Estimated by a model fitted to DFT

I4/mmm Mn2Au(110) on P-6m2 NbN(10-11) | ML-estimated r2SCAN+rVV10 | interface separation energy 3.03 J/m²
I4/mmm K2HgO2(001) on I4_1/a SrWO4(001) | ML-estimated r2SCAN+rVV10 | interface separation energy 0.43 J/m²